Estimated by a model fitted to DFT

Formula	Method	Remark	Ideal work of separation (W_sep) [J m⁻²]
YCu5(10-10) deposited on TcP3(100)	surrogate r2SCAN+rVV10	this method failed a lab check: work of separation	2.61
MgAu(100) deposited on MgPd(111)	surrogate r2SCAN+rVV10	-	2.53
TiW(111) [bcc (111)] deposited on Bi2SiO5(100)	surrogate r2SCAN+rVV10	this method failed a lab check: work of separation	4.94
Sr(0001) deposited on Cu2ZnSiS4(010)	surrogate r2SCAN+rVV10	this method failed a lab check: work of separation	0.95